Task: estimate the ML-r2SCAN meta-GGA result for TaAu4Zn5 intermetallic in #123.
Answer: volume per atom 15.5 A^3/atom

Task: estimate the ML-r2SCAN+rVV10 with HSE06 band edges result for orthorhombic Ba3P4 (010) on top of cuprite Cu2O (111).
Answer: E_c(Ba3P4) - E_c(Cu2O) -0.04 eV